Approximate values from a learned model for materials that may not exist (not first-principles results).

compound; symmetry; method; remark; result
a-Mg2P2O7/gallium nitride stack; -; ML-r2SCAN with hybrid band edges; "a learned potential made the glass; this method failed a lab check"; conduction-edge offset (barrier for electrons) 3.81 eV
BeSnAsP; C2221; ML-r²SCAN; without LO-TO splitting; ω_max(Γ) 573 1/cm